Surrogate-model predictions for real and hypothetical materials.

[ML-r²SCAN shifted to the HSE06 gap] K8Ti5O14 (#132): static refractive index n(0) = 1.8
[ML-r²SCAN shifted to the HSE06 gap] CrFeHgO4 (#12): direct absorption onset at α = 10 μm⁻¹ = 3.2 eV
[ML-r2SCAN] ordered CeGe1.5Si0.5 (#44): second-order elastic constant C11 = 110 GPa
[ML-r²SCAN with HSE06 band edges] AgNbAs2 (#122), As self-interstitial, in the growth that favours it most (remark: further charges may be stable): E_form at the VBM (q = +2) = 1.7 eV
[ML-r²SCAN with HSE06 band edges] BiOF (#166), antisite O on the F sublattice, in the growth that favours it most (remark: further charges may be stable): E_form at the VBM (q = 0) = 1.1 eV
[ML-HSE06] SrHo2W4O16 (#15) (remark: 4f levels left out): estimated band gap including spin-orbit coupling = 5.2 eV
[ML-r2SCAN] Y3SSe2 (Immm): CIELAB lightness = 82
[ML-HSE06] YSbO4 (#15), (010) surface, from the bulk band edges: CBM depth below vacuum = 4.4 eV
[ML-r2SCAN] Th8Zr7 (Fm-3m): ρ_calc = 10 g cm⁻³
[ML-r²SCAN+rVV10] Sn4Li3Bi8 (P-4m2): bulk resistivity times mean free path along the axis where the product is largest = 76 ×10⁻¹⁶ Ω m²
[ML-PBE0] Ca3PbSn8Cl40 (#8): magnetic moment per atom = 0.00 μB/atom
[ML-r2SCAN] BeIn2SnO6 (P3), at 300 K: phonon frequency below which 50% of the heat is carried = 58 cm^-1
[ML-r²SCAN+rVV10] ScRhBi2 (#63): plasmonic quality factor −ε_1/ε_2 at 633 nm = 0.0
[ML-r2SCAN] Y4Ge4Te (C2/m): second-order elastic constant C33 = 136 GPa
[ML-r2SCAN] Y6ZnGe2S14 (P3): max. longitudinal piezo coefficient d = 61 pC/N
[ML-r2SCAN] HoVO4 (#63), (010) surface (remark: 4f levels left out): estimated surface band gap = 3.5 eV
[ML-r²SCAN+rVV10 shifted to the HSE06 gap] Mg5CdTe5Se (#20): ideal solar cell efficiency η (thickness L = 0.5 μm, direct absorption) = 5 %
[ML-r2SCAN] CaCu3Si2 (#12): interconnect figure of merit ρλ = 14 ×10⁻¹⁶ Ω m²
[ML-r2SCAN] SrHfN2 (#14): universal anisotropy index A^U = 2.4
[ML-r2SCAN] Ti8CdBi2 (#12): atomization energy per atom with SOC = 3.9 eV atom⁻¹
[ML-r2SCAN] Cu2AuAl3 (#123): imaginary part of the interband dielectric function at 0.5 eV = 57
[ML-HSE06] Cs2UBr6 (Fm-3m): normal-incidence reflectance below the band gap = 0.07
[ML-r2SCAN] Cs3BiO3 (#198), at 300 K: κ-weighted median phonon relaxation time = 11 ps
[ML-r²SCAN+rVV10] film of orthorhombic Nb3B4(001) on rhombohedral antimony(0001): ΔΦ (Nb3B4 relative to Sb) = -0.2 eV